Surrogate-model predictions

ML-estimated HSE06 run on hexagonal GaN, As on N's site next to Y on Ga's site finished: E_B (neutral) = -0.37 eV
ML-r2SCAN run on polar orthorhombic HfO2, B in interstitial configuration [-3] finished: migration barrier = 1.31 eV
ML-HSE06 run on α-Al2O3, C_O-Cu_i pair finished: binding energy (positive if they attract) (Fermi level at mid-gap) = 1.69 eV
surrogate HSE06 run on 3C-SiC [F-43m], Cd occupying one Si site in the first coordination shell of Sc substituting for Si finished: binding energy with pair and constituents neutral = 0.25 eV